These calculated values have been blurred a little, so none is exact

approximate HSE predicts that Si on N's site next to Si on N's site in β-Si3N4 (P63/m) (remark: Si_N–Si_N(-4) may not be converged; some electrons of Si_N–Si_N(-4) may be the host's own) has an E$_{b}$ (> 0 is attractive) for ($\mathrm{Si_{N}}$-$\mathrm{Si_{N}}$)$^{4-}$ from $\mathrm{Si_{N}}^{-}$ + $\mathrm{Si_{N}}^{-}$ + 2 e⁻ of 0.72 eV. approximate HSE gives a pair made of tantalum incorporated on the tungsten sublattice and the tungsten vacancy in tungstenite (WS$_{2}$) (P6$_{3}$/mmc) (remark: Ta_W–v_W(-3) may not be converged; v_W(-3) may not be converged) an E$_{b}$ (> 0 is attractive) for n-type limit, E$_{F}$ = E$_{c}$ of -0.6 eV. approximate r²SCAN predicts that Na migration by the interstitial mechanism in In2O3 (Ia-3) (bixbyite, charge +1) has an E$_{mig}$ for 3D diffusion of 1.05 eV. approximate HSE gives a vacancy of O next to a vacancy of Zr in monoclinic ZrO2 (P21/c) (remark: the host may rearrange around v_O–v_Zr(+1); the host may rearrange around v_Zr(-1); v_Zr can rearrange into a lower defect) an E$_{b}$ (> 0 is attractive) for ($\mathrm{V_{O}}$-$\mathrm{V_{Zr}}$)$^{+}$ from $\mathrm{V_{O}}^{2+}$ + $\mathrm{V_{Zr}}^{-}$ of 1.81 eV. approximate HSE predicts that a pair made of gallium incorporated on the hafnium sublattice and tantalum incorporated on the hafnium sublattice in ordered Hf$_{0.5}$Zr$_{0.5}$O$_{2}$ (Pc) (ordered alloy) (remark: some electrons of Ga_Hf–Ta_Hf(-5) may be the host's own; Ga_Hf–Ta_Hf(-5) may not be converged; the host may rearrange around Ga_Hf–Ta_Hf(-5); some electrons of Ga_Hf(-3) may be the host's own; the host may rearrange around Ga_Hf(-3); some electrons of Ta_Hf(-4) may be the host's own) has an E$_{b}$ (> 0 is attractive) for n-type limit, E$_{F}$ = E$_{c}$ of -0.73 eV. approximate r²SCAN predicts that $\mathrm{Pt_{i}}$ migration in Al$_{2}$O$_{3}$ (R-3c) (corundum, doubly positive, unpaired electrons: 2) (remark: If the spin changes on the way, to 0 unpaired electrons, the barrier in r2SCAN could be as low as 1.50 eV; If the spin changes on the way, to 0 unpaired electrons, the barrier in HSE06 could be as low as 1.47 eV) has an E$_{mig}$ for 3D diffusion of 2.22 eV. approximate HSE gives a pair made of indium incorporated on the gallium sublattice and a gallium interstitial in hexagonal GaN (remark: the host may rearrange around In_Ga–Ga_i(-1)) an E$_{b}$ (> 0 is attractive) for ($\mathrm{In_{Ga}}$-$\mathrm{Ga_{i}}$)$^{-}$ from $\mathrm{In_{Ga}}^{0}$ + $\mathrm{Ga_{i}}^{+}$ + 2 e⁻ of 0.44 eV. approximate r²SCAN predicts that $\mathrm{Sn_{i}}$ migration in ZnS (F-43m) (zinc-blende, doubly positive) (remark: In r2SCAN a form with the displaced host atom further from the guest, or the host further rearranged, lies up to 0.2 eV below the lowest compact form) has an E$_{mig}$ for 3D diffusion of 0.5 eV. approximate HSE predicts that a pair made of carbon incorporated on the arsenic sublattice and a hydrogen interstitial in cubic GaAs has an E$_{b}$ (> 0 is attractive) for neutral defects of 2.82 eV. approximate HSE predicts that a pair made of calcium incorporated on the yttrium sublattice and germanium incorporated on the yttrium sublattice in bixbyite Y$_{2}$O$_{3}$ has an E$_{b}$ (> 0 is attractive) for ($\mathrm{Ca_{Y}}$-$\mathrm{Ge_{Y}}$)$^{2-}$ from $\mathrm{Ca_{Y}}^{-}$ + $\mathrm{Ge_{Y}}^{-}$ of -0.23 eV. approximate r²SCAN predicts that $\mathrm{Hf_{i}}$ migration in YOF (R-3m) (rhombohedral, doubly positive, unpaired electrons: 2) (remark: If the spin changes on the way, to 0 unpaired electrons, the barrier in r2SCAN could be as low as 3.91 eV) has a ΔE$_{m}$ for migration in the (0 0 1) plane of 3.84 eV. approximate HSE gives a pair made of titanium incorporated on the hafnium sublattice and the hafnium vacancy in HfO$_{2}$ (Pca2$_{1}$) (remark: Ti_Hf–v_Hf(-4) may not be converged; Ti_Hf–v_Hf can rearrange into a lower defect; v_Hf(-4) may not be converged; v_Hf can rearrange into a lower defect) an E$_{b}$ (> 0 is attractive) for ($\mathrm{Ti_{Hf}}$-$\mathrm{V_{Hf}}$)$^{4-}$ from $\mathrm{Ti_{Hf}}^{0}$ + $\mathrm{V_{Hf}}^{4-}$ of 0.25 eV. approximate HSE predicts that C on O's site next to a vacancy of O in α-quartz SiO2 (P3221) (remark: C_O–v_O(-1) has rearranged away from the named sites) has an E$_{b}$ (> 0 is attractive) for ($\mathrm{C_{O}}$-$\mathrm{V_{O}}$)$^{-}$ from $\mathrm{C_{O}}^{-}$ + $\mathrm{V_{O}}^{0}$ of 1.7 eV. approximate r²SCAN predicts that $\mathrm{C_{i}}$ migration in Ni (Fm-3m) (fcc) has an E$_{mig}$ for 3D diffusion of 2.21 eV. approximate HSE gives a pair made of fluorine incorporated on the sulfur sublattice and rhenium incorporated on the molybdenum sublattice in 2H-MoS$_{2}$ a (0/-) level relative to the valence band maximum of 1.75 eV. approximate HSE predicts that a pair made of silicon incorporated on the boron sublattice and the boron vacancy in cubic BAs has an E$_{b}$ (> 0 is attractive) for neutral defects of 2.3 eV.